Calculated results with some random noise added

formula, space group, system, method, remark, result
alpha-Al2O3, R-3c, interstitial O, approximate HSE06 hybrid DFT, -, (0/2-) transition level above the valence band 4.39 eV
monoclinic hafnia, "P21/c, no. 14", S_{O}–W_{Hf} complex, approximate HSE06 hybrid DFT, a level of S_O–W_Hf may be missing, (+/0) donor level above the valence band 2.92 eV
wurtzite aluminum nitride, -, Ti_{Al}–H_{i} complex, approximate HSE06 hybrid DFT, -, (2+/0) transition level above the valence band 2.47 eV
CaF2 (calcium fluoride), "Fm-3m, no. 225", V_{F}–H_{i} complex, approximate HSE06 hybrid DFT, the atom fills the vacancy; at or just beyond a band edge in HSE06, (0/2-) transition level above the valence band 9.32 eV
α-quartz silicon dioxide, "P3221, no. 154", F_{O}–P_{Si} complex, approximate HSE06 hybrid DFT, -, (0/2-) transition level above the valence band 7.42 eV
monoclinic gallium(III) oxide, -, C_{O}–Mg_{Ga} complex, approximate HSE06 hybrid DFT, the host may rearrange around C_O–Mg_Ga(+1), (2+/+) double donor level above the valence band 2.49 eV
4H-SiC, P63mc, As on Si's site next to S on C's site, approximate HSE06 hybrid DFT, -, (3+/2+) triple donor level above the valence band 1.2 eV
monoclinic zirconium dioxide, "P21/c, no. 14", Ta_{Zr} center, approximate HSE06 hybrid DFT, -, (+/0) donor level above the valence band 4.29 eV
cubic Y2O3, Ia-3, F on O's site next to a vacancy of O, approximate HSE06 hybrid DFT, F_O–v_O(-1) has rearranged away from the named sites, (0/-) acceptor level above the valence band 5.15 eV
ordered Hf0.5Zr0.5O2, "Pc, no. 7", "Mg_{Hf}–Ta_{Hf} complex, long-range-ordered alloy", approximate HSE06 hybrid DFT, the host may rearrange around Mg_Hf–Ta_Hf(+1), (+/0) donor level above the valence band 0.85 eV
diamond cubic silicon, -, Pd_{Si}–H_{i} complex, approximate HSE06 hybrid DFT, -, (0/-) acceptor level above the valence band 1.39 eV
beta-silicon nitride, -, C_{Si}–Mg_{Si} complex, approximate HSE06 hybrid DFT, some electrons of C_Si–Mg_Si(-4) may be the host's own; C_Si–Mg_Si(-4) may not be converged, (2-/4-) transition level above the valence band 5.08 eV